Estimated by a model fitted to DFT

cubic ThN(100) on top of scheelite-type CaZnF4(001) was studied in surrogate r²SCAN+rVV10 (remark: this method failed a lab check: work of separation), where its ideal work of separation (W_sep) equals 1.51 J/m².